# Machine-learning estimates for known or invented materials

Cmcm Ta3N5(110) on Pnma Na2S5(001), fit 3; ML-r²SCAN+rVV10 with HSE06 band edges; ΔEv (film relative to the substrate): -0.19 eV
MgGaON [Pca2₁, no. 29], neutral Ga vacancy, Ga-rich; ML-r2SCAN meta-GGA; ΔEf: 7.59 eV